These calculated values have been blurred a little, so none is exact

At the approximate HSE level, a complex of Sc incorporated on the Hf sublattice and Lu incorporated on the Hf sublattice in monoclinic hafnium dioxide [P2_1/c] (remark: the host may rearrange around Lu_Hf–Sc_Hf(+1); the host may rearrange around Sc_Hf(+1)) shows a pairing energy for (Lu(Hf)-Sc(Hf))⁺¹ from Lu(Hf)⁰ + Sc(Hf)⁺¹ (energy cost of separating the pair) of 0.65 eV.